formula  space group  case  method  result
SrTaSn3  Pnma  (001) surface  an ML model of the study of adsorption in HSE06+D4 (starting from r2SCAN+rVV10's structures)  sulfur adsorption energy E$_{ads}$ at the HSE06-D4 level -2.06 eV
trigonal CaAt$_2$ (0001) surface  P$\bar{3}$m1  -  an ML model of the study of adsorption in HSE06 (starting from r2SCAN's structures)  oxygen adsorption energy calculated with the HSE06 hybrid functional 2.55 eV